PtSiS [No. 31]; ML-r2SCANh; ε(0): 16.0
YBi2ErO6 [No. 146]; ML-DFT (r2SCAN); ε(0): 28.5